Estimates from a network trained on simulations for real and hypothetical materials (not calculations).

MAX-phase Ti2AlN(0001) contact to trigonal BaMg2Sb2(0001); ML-r2SCAN+rVV10 with HSE06 band edges (remark: this method failed a lab check); Schottky barrier height for electrons: 0.0 eV
Fd-3m HfMo2(111) on P63/mmc BN(0001); ML-r2SCAN+rVV10 (remark: this method failed a lab check); work of separation (WoS): 0.9 J m-2
Al2 Hf6 Ni1 (10-10) surface [P-62m, no. 189]; ML-DFT (r2SCAN); surface energy γ: 2.1 J m-2
amorphous Sn92Ti8 oxide; ML-r2SCAN+rVV10 (remark: a learned potential made the glass); Young's modulus E: 128 GPa
Ba6 P6 Sc2 Se21 [P1, no. 1], nitrogen substitutional on selenium (NSe); ML-hybrid DFT (HSE06) (remark: further charges may be stable); (0/-1) charge transition level above the VBM: 0.5 eV
crystalline Ru3W/a-Al2O3 gate stack, with 4.5 O/nm² at the interface; ML-DFT (r2SCAN) (remark: a learned potential made the glass); unrelaxed W_sep: 1.8 J m-2
Ga2 Pt1 Te4 [P2_1/m, no. 11]; ML-r2SCAN+rVV10; modulus of elasticity in shear: 17 GPa
MnAlSi [C2/c], interstitial Mn, in the growth that favours it most; ML-r2SCAN with HSE06 band edges (remark: further charges may be stable); defect formation energy with EF halfway between the VBM and CBM: 2.9 eV
Mn1 Sc2 Se4 [C2/m, no. 12], temp. 300 K; ML-r2SCAN+rVV10; kL (no isotope scattering): 2.9 W/m·K
RuAl(110)/1L BiOI junction; ML-r2SCAN+rVV10 with HSE06 band edges (remark: this method failed a lab check); Schottky barrier height for electrons: -0.5 eV
Zn2SmGaO5 [P63/mmc], (10-12) surface; an ML model of the study of adsorption in HSE06 (starting from r2SCAN's structures); ΔE_ads(H2O) at the HSE06 level: -1.1 eV
Ru(10-10)/1L Sb2Te3 junction; ML-r2SCAN+rVV10; unrelaxed work of adhesion: 3.5 J m-2